These calculated values have been blurred a little, so none is exact.

Here the valence-band offset (first layer minus the second layer) for a Sr0.5Pb0.5SnO3/BaZr0.5Ti0.5O3 heterostructure on a (001) BaZr0.5Ti0.5O3 substrate is given by approximate dielectric-dependent hybrid + spin-orbit coupling as 0.13 eV.
Approximate r2SCAN+rVV10 with HSE06 band edges valence-band offset (bottom layer minus the top layer) for the Mo0.75W0.25Se2/MoSe2 vdW heterojunction (remark: this method failed a lab check: barrier for holes): about -0.26 eV.
If you need the segregation energy from bulk Si for substitutional In on Ge or Si sites at the Ge/Si(001) interface (0.84×10¹⁴ cm⁻²), approximate DFT (r2SCAN) gives about -0.4 eV.
The interfacial work of separation that approximate r2SCAN+rVV10 assigns to Pnma NdBO3(101) on Pca21 ZrO2(100) is 1.58 J/m^2.
Here the valence-band offset (first layer minus the second layer) for a GeSn (3.125% Sn)/ZnMgSe (93.75% Zn) heterostructure on a (110) GaAs substrate is given by approximate HSE06 + spin-orbit coupling as about 1.86 eV.
System: In0.0625Al0.3125Ga0.625N/Al0.125Ga0.875N on GaN(0001) (remark: this method failed a lab check: barrier for holes); functional: approximate HSE06 + spin-orbit coupling; valence-band offset (first layer minus the second layer): about 0.0 eV.
Modelling the vacancy–silicon complex (V_B–Si_B) in BN (F-43m) with approximate hybrid DFT (HSE06), one finds that the E_bind (neutral pair from neutral constituents, energy released on pairing) is about 5.2 eV.
Question: For ML GaS in contact with Ir(111), what is the rigid work of separation in approximate r2SCAN+rVV10? Answer: 0.9 J/m^2.
The approximate hybrid DFT (HSE06) functional places the transition level ε(+3/+2) measured down from the CBM for the silicon–nitrogen complex (Si_Hf–N_O) in ordered Hf0.5Zr0.5O2 (Pc, ordered arrangement of the alloy atoms) at about 3.61 eV.
The approximate r2SCAN+rVV10 with HSE06 band edges data give the conduction-band offset (film minus the substrate) for cubic La2O3(110) deposited on Sb2S3(100) as about 2.15 eV.
The approximate hybrid DFT (HSE06) result for the metastable transition level ε(+3/+2) measured down from the CBM of N on O's site next to Si on Hf's site in HfO2 (Pca21) is about 4.36 eV.
System: interstitial nitrogen (N_i) diffusion in β-Ga2O3 (3+ charge state); functional: approximate DFT (r2SCAN); migration barrier ΔE_m in all three dimensions (upper limit): about 2.08 eV.
Within approximate r2SCAN+rVV10 with HSE06 band edges, the conduction-band offset (top layer minus the bottom layer) for the HgI2/GaS vdW heterojunction comes to -0.28 eV.
Turning to the sulfur–aluminum complex (S_Si–Al_Si) in Si, the approximate DFT (r2SCAN) relative energy of the most stable configuration found at 5.45 Å separation (q = +1, closest pair set to zero) amounts to 1.11 eV.
